Compound  Method  Remark  Barrier height for electrons going from AlAs to In0.5Al0.1875Ga0.3125As [eV]
AlAs/In0.5Al0.1875Ga0.3125As heterojunction, strained to AlAs0.75P0.25 (001)  ML-HSE06 + SOC  this method failed a lab check  -0.25